Estimated by a model fitted to DFT

estimated r²SCAN+rVV10 predicts that hexagonal Zr₃Al₃C₅(0001)/cubic NaCl(100) (remark: this method failed a lab check: work of separation) has a work of separation of 0.42 J/m².

estimated r²SCAN+rVV10 predicts that cubic Nb₃Pt(111)/hexagonal Pd₂Si(101̄0) has a work of separation of 4.24 J/m².

estimated r²SCAN+rVV10 gives I4/mmm TiAl3(101) on P2/c YTaO4(010) (remark: this method failed a lab check: work of separation) a work of separation of 1.43 J/m².

estimated r²SCAN+rVV10 predicts that cubic ThN(111)/bcc Mo(110) has a work of separation of 3.67 J/m².

estimated r²SCAN+rVV10 predicts that I41md NbP(001) on Fm-3m HfN(100) has a work of separation of 5.13 J/m².

estimated r²SCAN+rVV10 gives rhombohedral GeTe(112̄0)/orthorhombic Ca₂Sn(001) a work of separation of 1.2 J/m².

estimated r²SCAN+rVV10 predicts that cubic BaO(100)/trigonal CaZn₂As₂(101̄1) has a work of separation of 0.95 J/m².

estimated r²SCAN+rVV10 predicts that fluorite-type NiSi₂(110)/cubic YB₁₂(111) has a work of separation of 3.04 J/m².

estimated r²SCAN+rVV10 gives orthorhombic Ir₂Si(010)/hexagonal Ti(101̄1) a work of separation of 5.57 J/m².

estimated r²SCAN+rVV10 predicts that cubic Co₂MnGa(111)/tetragonal Hf₂Si(211) has a work of separation of 4.5 J/m².

estimated r²SCAN+rVV10 predicts that tetragonal TiAlN₂(001) [rock salt (100)]/tetragonal SrHCl(001) (remark: this method failed a lab check: work of separation) has a work of separation of 0.63 J/m².

estimated r²SCAN+rVV10 gives tetragonal Mo₂B(211)/cubic MgAu(100) a work of separation of 2.71 J/m².

estimated r²SCAN+rVV10 predicts that orthorhombic PtSi(100)/cubic HfO₂(111) (remark: this method failed a lab check: work of separation) has a work of separation of 1.75 J/m².

estimated r²SCAN+rVV10 gives trigonal BaMg₂As₂(101̄1)/rhombohedral NaLuS₂(101̄4) a work of separation of 0.55 J/m².

estimated r²SCAN+rVV10 predicts that fcc Au(100)/cubic Pd₃Sn(100) has a work of separation of 3.5 J/m².

estimated r²SCAN+rVV10 predicts that fcc Au(111)/rhombohedral RbHoS₂(0001) (remark: this method failed a lab check: work of separation) has a work of separation of 0.35 J/m².